Estimates, from a fitted model

Columns: ML-estimated atomic volume Ω [Å³]; ML-estimated highest optical mode frequency [meV]; ML-estimated characteristic Debye temperature [K]; ML-estimated heat of formation [eV per atom]
Gd2CuS4: 20.7 43.3 273 -1.79
NaMnBi0.94Sb0.06: 26.5 27.5 183 -0.29
YPtSi: 18.38 41.8 303 -1.22
Ag2HfSe3: 22.9 26.3 163 -0.78
In5O5Cs: 19.21 71.5 255 -1.56
Zr3Te4 (R-3m, No. 166): 26.5 27.3 240 -1.07
K3B6ClSe10: 24.3 106 193 -0.63
Ge3HfO9Sr: 14.35 115 406 -2.60